Estimates, from a fitted model

Columns: ML-estimated linear thermal expansion coefficient [10⁻⁶/K]; ML-estimated maximum zone-centre phonon frequency [cm-1]
HSn, 17 1510
strontium holmium niobium oxide Sr₂HoNbO₆, 9 791
trigonal Fe₁.₉₆Al₀.₀₄N₀.₇₂₁C₀.₁₅₉ (#162), 17 779
Zr6N3H2, 7.6 893
cubic Ta-Nb compound Ta₀.₇₅Nb₀.₂₅ (#229), 6.9 193
B2O10Sr3Zr2, 6.8 1224
Sb2Zn2O7 (Fd-3m), 9 834
LaY0.93Mg0.07O3, 10 623
Mn-Tl-Ir compound MnTl₂Ir, 17 160
K₀.₉₅Na₀.₀₅AlSiO₄, 12 1056
Ba₄TbB₃O₁₀, 12 1305
F, 44 1108
magnesium zinc aluminum nitride Mg₀.₆₈₂₅Zn₂.₀₄₇₅Al₀.₁₈N₂, 10 669
tetragonal cadmium molybdenum sulfide CdMoS₄ (#88), 13 487
cubic manganese zinc oxide Mn₀.₉₃Zn₀.₀₇O (#225), 12 392
cobalt arsenide Co₀.₃₅As₀.₆₅, 9 337
Ti-Ta compound Ti₀.₉₄Ta₀.₀₆, 9 258
BaTm₂Al₂SiS₉, 11 565
sodium iron nickel hydride Na₃FeNi₃H₁₁, 24 1646
Lu₁.₆S₃Yb₀.₄, 8 333
monoclinic AgAlAs₂O₇ (#5), 7.2 994
barium europium oxide Ba₀.₁Eu₀.₉O, 15 279
CsO₈P₃, 22 1338
AlC₄SiZr₆, 8 622
Zr₂SiSe, 10 365
gadolinium copper germanide Gd₂Cu₁₀Ge₉, 15 295
TlI3, 42 153
B₂Co₅Si, 12 626
cubic Pt-Ir compound Pt₀.₉₄Ir₀.₀₆ (#225), 9 198
P0.8N0.2, 8 854
orthorhombic Mn₂GeO₃ (#71), 11 550
KCr(GeO₃)₂, 10 901